# ML estimates for possibly hypothetical materials (not first-principles results)

We ran ML-r²SCAN on a learned potential's paths on vacancy-mediated Ra self-diffusion in Ra₂CuO₃ (space group Immm) (ion charge: 2, path: the easiest) and found that its migration barrier is 1.38 eV. We ran ML-HSE06 on Mg₂CoF₆ (space group P-43m) and found that its predicted band gap is 5.40 eV. We ran ML-r2SCAN on Cu₃NbSeS₃ (space group R3m) and found that its hole mass is 0.93 m_e. We ran ML-r2SCAN on BaY₂TiO₆ (space group P2₁2₁2₁) and found that its hole mass is 6.1 m_e. We ran ML-RPBE on the (101) surface of Zn3(BO3)2 (space group Pnnm) and found that its adsorption energy of O by RPBE is 3.33 eV. We ran ML-r²SCAN with HSE06 band edges on the MoNi₄/SiGe(110) interface (remark: this method failed a lab check) and found that its electron barrier is 0.71 eV. When Y12Ti9NiRh2O42 (space group P-1) is calculated with ML-r2SCAN, the hole mass is 9.4 m_e. We ran ML-r²SCAN+rVV10 on NaI(100) with an YF₃(010) overlayer (remark: this method failed a lab check) and found that its work of separation is 0.30 J/m². When Al₂Te₃Pd₁₀S (space group Pmmn) is calculated with ML-vdW-DF3-opt2, the predicted band gap is 0.00 eV. When the Os(10-10)/ML phosphorene junction is calculated with ML-r²SCAN+rVV10 with HSE06 band edges (remark: this method failed a lab check), the electron barrier is 0.59 eV. When Mg substituting for La in La₃CuSnSe₇ (space group P6₃) is calculated with ML-DD-RSH-CAM (remark: further charges may be stable), the transition level above valence band (0/-1) is 0.50 eV. We ran ML-r2SCAN on the (210) surface of Ho2O3 (space group Pccn) (remark: 4f levels left out) and found that its ionization potential is 5.80 eV. When non-crystalline Ge₁₁Sb₄₂Se₄₇ is calculated with ML-r²SCAN+rVV10 (remark: a learned potential made the glass), the formation energy is -0.10 eV/atom. We ran ML-r²SCAN with HSE06's shift on non-crystalline Hf₀.₇₉Si₀.₂₁OxNy (N/(N+O) = 0.8) (remark: a learned potential made the glass; this method failed a lab check) and found that its predicted Tauc gap is 3.08 eV. When O vacancy in Sr2Zn2O2SeS (space group P3m1) is calculated with ML-r²SCAN with HSE06 band edges (remark: further charges may be stable), the transition level above valence band (+1/0) is 1.61 eV. When a native P interstitial in Sr₃Y₂P₄ (space group Pnma) is calculated with ML-r²SCAN with HSE06 band edges (remark: further charges may be stable), the transition level above valence band (+1/0) is 0.52 eV. When In₀.₁₂₅Al₀.₁₈₇₅Ga₀.₆₈₇₅As/In₀.₀₆₂₅Ga₀.₉₃₇₅As₀.₃₁₂₅P₀.₆₈₇₅ (substrate: GaAs(001)) is calculated with ML-HSE06+SOC (remark: this method failed a lab check), the electron barrier from the first layer into the second is 0.19 eV. We ran ML-r²SCAN+rVV10 on Cu₂WTe₄ (space group P-42m) and found that its bulk modulus is 24.8 GPa. When non-crystalline HfO₂-B₂O₃ (29 mol% B₂O₃, balance HfO₂) is calculated with ML-r²SCAN+rVV10 (remark: a learned potential made the glass), the formation energy is -3.25 eV/atom. When Nb2Se3 on SiGe(001) is calculated with ML-r²SCAN with HSE06 band edges (remark: this method failed a lab check), the electron barrier is 0.66 eV. We ran ML-r2SCAN on LiSrIrH6 (space group Pmc21) and found that its shear modulus is 25.5 GPa. We ran ML-r2SCAN on Ra₄Na₂Mg₂Np₂Nb₄O₂₃ (space group I-4) (temperature: 300 K) and found that its isotopically pure lattice thermal conductivity is 1.49 W/(m K). When the VS₂/ML GaTe junction is calculated with ML-r²SCAN+rVV10 with HSE06 band edges (remark: this method failed a lab check), the electron barrier is 1.61 eV. We ran an ML model of a dielectric-dependent hybrid+SOC on Sr₀.₅Pb₀.₅TiO₃/Y₀.₅Bi₀.₅ScO₃ (substrate: SrTiO₃(001)) (remark: this method failed a lab check) and found that its hole barrier from the first layer into the second is 0.07 eV.